Ir2Re6Ta2Zr in R-3m by ML-r2SCAN (remark: without LO-TO splitting) => highest phonon wavenumber at q = 0 (without LO–TO splitting) 280 cm⁻¹